Surrogate-model predictions

crystal; space group; case; theory; result
cubic scandium oxide; -; S-N pair (S_{O}–N_{O}); ML-predicted DFT-HSE06; binding energy (positive if they attract) (between neutral defects) 0.37 eV
ZnO (zinc oxide); -; Co-C pair (Co_{i}–C_{O}); ML-predicted DFT-HSE06; binding energy (positive if they attract) (C_O(0) + Co_i(+2) → C_O–Co_i(+2)) 1.41 eV
monoclinic hafnium oxide; -; O-Se pair (O_{i}–Se_{O}); ML-predicted DFT-HSE06; binding energy (positive if they attract) (Se_O(0) + O_i(-2) → Se_O–O_i(-2)) 0.53 eV
rutile germanium dioxide; P4_2/mnm; H-Fe pair (H_{i}–Fe_{Ge}); ML-predicted DFT-HSE06; binding energy (positive if they attract) (Fe_Ge(-1) + H_i(+1) → Fe_Ge–H_i(0)) 0.64 eV
AlN (aluminum nitride); -; K-Hf pair (K_{Al}–Hf_{Al}); ML-estimated DFT-HSE06; binding energy (positive if they attract) (Hf_Al(+1) + K_Al(0) → Hf_Al–K_Al(+1)) 0.5 eV
GaN (gallium nitride); -; Ta-Si pair (Ta_{Ga}–Si_{Ga}); estimated DFT-HSE06; binding energy (positive if they attract) (Si_Ga(+1) + Ta_Ga(+1) → Si_Ga–Ta_Ga(+2)) -0.35 eV
Si (silicon); -; Cu-Ag pair (Cu_{i}–Ag_{Si}); ML-predicted DFT-HSE06; binding energy (positive if they attract) (between neutral defects) 1.23 eV
theta-alumina; C2/m; W-Si pair (W_{Al}–Si_{Al}); surrogate DFT-HSE06; binding energy (positive if they attract) (Si_Al(+1) + W_Al(+2) → Si_Al–W_Al(+3)) -0.86 eV
HfZrO4; Pc; La on Zr's site next to Sc on Zr's site, an ordered alloy; ML-DFT-HSE06; binding energy (positive if they attract) (La_Zr(+1) + Sc_Zr(+1) → La_Zr–Sc_Zr(+2)) 1.06 eV
cubic yttrium oxide; -; K-In pair (K_{i}–In_{Y}); estimated DFT-HSE06; binding energy (positive if they attract) (In_Y(-2) + K_i(+1) → In_Y–K_i(-1)) 1.05 eV
4H-SiC; P63mc; Ag on C's site next to Ga on Si's site; ML-DFT-HSE06; binding energy (positive if they attract) (Ag_C(0) + Ga_Si(-1) → Ag_C–Ga_Si(-1)) 0.53 eV
rhombohedral LaAlO3; R-3c; Nb on Al's site next to interstitial H; estimated DFT-HSE06; binding energy (positive if they attract) (between neutral defects) 2.22 eV